Estimated by a model fitted to DFT

1. Nb3Au (100)/LiZn (110) junction: estimated r2SCAN+rVV10 work of separation per unit area 2.9 J m-2
2. Hf (0001)/LaZn (100) junction: estimated r2SCAN+rVV10 work of separation per unit area 2.94 J m-2
3. Cmcm Hf3AlN(001) on P-62m Pd2Si(11-21): estimated r2SCAN+rVV10 work of separation per unit area 3.57 J m-2
4. CrB (010)/CoAl (110) junction: estimated r2SCAN+rVV10 work of separation per unit area 4.64 J m-2
5. CuSe2 (001)/Ni5Ge3 (100) junction: estimated r2SCAN+rVV10 work of separation per unit area 2.17 J m-2
6. ZrPtGe (001)/CuAl (10-1) junction: estimated r2SCAN+rVV10 work of separation per unit area 3.49 J m-2
7. LaB6 (111)/PdGa (111) junction: estimated r2SCAN+rVV10 work of separation per unit area 1.95 J m-2
8. La2O2S (0001)/Tl2PtCl6 (110) junction: estimated r2SCAN+rVV10 work of separation per unit area 0.29 J m-2